* Hf4AlZn3Ga2Si6 (I-4m2, No. 119): ML-r2SCAN plasma energy 3.91 eV
* Sc5Mn17BiOs12Pt2 (C2/m, No. 12): ML-r2SCAN plasma energy 1.66 eV
* Ni3Pt2Sb (C2/m): ML-r2SCAN plasma energy 3.98 eV
* In2SeSb2 (P4/mmm, No. 123): ML-r2SCAN+rVV10, from the Fermi surface mean free-carrier plasma frequency ωpl 5.58 eV
* Pu2Ti4Be34Ga (P3m1, No. 156): ML-r2SCAN plasma energy 1.71 eV
* Fe8CAs3S3 (R-3m, No. 166): ML-r2SCAN+rVV10 plasma energy 1.53 eV
* YZnPt4 (P-62m): ML-r2SCAN plasma energy 3.83 eV
* Ru3As2 (P21/m, No. 11): ML-r2SCAN plasma energy 2.76 eV
* Y2Cu6Rh (P-3m1, No. 164): ML-r2SCAN plasma energy 4.07 eV
* Ca6RhNi2 (I422, No. 97): ML-r2SCAN plasma energy 2.60 eV
* RhSn4 (I41/acd, No. 142): ML-r2SCAN plasma energy 3.73 eV
* FeCo2Pd6 (C2/m, No. 12): ML-r2SCAN plasma energy 5.09 eV
* CaRh6Ge4 (P-6m2, No. 187): ML-r2SCAN, from the Fermi surface mean free-carrier plasma frequency ωpl 3.15 eV
* Sc9Ga3O2 (P-3m1): ML-r2SCAN plasma energy 2.22 eV
* Fe2Rh6Pt (C2/m, No. 12): ML-r2SCAN plasma energy 3.50 eV
* LaPr3Mg4Al4 (P2/c, No. 13): ML-r2SCAN plasma energy 2.02 eV
* SnHf2In (Pmmn, No. 59): ML-r2SCAN plasma energy 3.62 eV
* Ba3Bi2ScO9 (P-3m1, No. 164): ML-r2SCAN plasma energy 2.12 eV
* Hf2Co4Ir3 (C2/m): ML-r2SCAN plasma energy 3.14 eV
* Zr2AlS (R3m, No. 160): ML-r2SCAN plasma energy 4.02 eV
* Ca10Zr7Si3 (P63/mcm, No. 193): ML-r2SCAN plasma energy 1.42 eV
* Hf4BN3 (P4/mmm, No. 123): ML-r2SCAN, from the Fermi surface mean free-carrier plasma frequency ωpl 5.81 eV
* Pd8In2P (I4/mmm, No. 139): ML-r2SCAN plasma energy 4.56 eV
* MnAl12GaCu5Pd5 (R-3m, No. 166): ML-r2SCAN plasma energy 4.92 eV
* BaNa3Sc3TaCu3S12 (Pmm2, No. 25): ML-r2SCAN plasma energy 1.51 eV
* Dy4Ru2Au (R-3m, No. 166): ML-r2SCAN plasma energy 3.54 eV
* U6Co2Si5Te3 (C2/m, No. 12): ML-r2SCAN+rVV10 plasma energy 1.14 eV
* NiSi (Cmcm): ML-r2SCAN plasma energy 5.51 eV
* Ni2Sb (Cmc21, No. 36): ML-r2SCAN plasma energy 3.14 eV
* TiZr2Ge2 (P4/mbm, No. 127): ML-r2SCAN plasma energy 2.35 eV
* Sc4PdZnGa2 (R-3m): ML-r2SCAN plasma energy 3.47 eV
* Rh2Ta3 (P-4m2, No. 115): ML-r2SCAN plasma energy 3.65 eV